These calculated values have been blurred a little, so none is exact.

Evaluating the hole barrier from β-Al0.5Ga1.5O3 into β-Al0.5In0.25Ga1.25O3 for β-Al0.5Ga1.5O3/β-Al0.5In0.25Ga1.25O3 on β-Ga2O3(001) (remark: this method failed a lab check: barrier for holes) with approximate dielectric-dependent hybrid with spin–orbit coupling gives -0.18 eV.
What does approximate HSE06 with spin–orbit coupling give for the hole barrier from In0.8125Al0.1875P into In0.375Ga0.625As of an Al0.1875In0.8125P/Ga0.625In0.375As heterostructure (substrate: GaAs(001))? about -0.6 eV.
Checked the approximate HSE06 with spin–orbit coupling hole barrier from AlAs0.0625P0.9375 into Al0.0625Ga0.9375P for an AlP0.9375As0.0625/Ga0.9375Al0.0625P heterostructure (substrate: AlAs0.0625P0.9375(001)) and got about -0.5 eV.
Approximate dielectric-dependent hybrid with spin–orbit coupling predicts the hole barrier from PbTiO3 into Sr0.5Pb0.5Hf0.25Ti0.75O3 for a PbTiO3/Sr0.5Pb0.5Hf0.25Ti0.75O3 heterostructure (substrate: SrTiO3(001)) to be about 0.3 eV.
The value we adopt for the approximate dielectric-dependent hybrid with spin–orbit coupling hole barrier from SrZrO3 into PbZrO3 of a SrZrO3/PbZrO3 heterostructure (substrate: PbZrO3(001)) is about -1.26 eV.
For an Al0.625In0.375Sb/Ga0.125In0.875As heterostructure (substrate: InAs(001)), the hole barrier from In0.375Al0.625Sb into In0.875Ga0.125As at the approximate HSE06 with spin–orbit coupling level of theory is 0.69 eV.
Approximate HSE06 with spin–orbit coupling hole barrier from GaP0.25Sb0.75 into InAs for GaP0.25Sb0.75/InAs on InAs(001): about 0.4 eV.
Approximate dielectric-dependent hybrid with spin–orbit coupling puts the hole barrier from Ca0.5Pb0.5HfO3 into Sr0.5Pb0.5SnO3 for a Pb0.5Ca0.5HfO3/Pb0.5Sr0.5SnO3 heterostructure (substrate: Ca0.5Pb0.5HfO3(001)) at 0.73 eV.
The table lists the approximate HSE06 with spin–orbit coupling hole barrier from Zn0.125Mg0.875Se0.5Te0.5 into Zn0.6875Mg0.3125Te for a Zn0.125Mg0.875Se0.5Te0.5/Mg0.3125Zn0.6875Te heterostructure (substrate: GaSb(001)) as -0.5 eV.
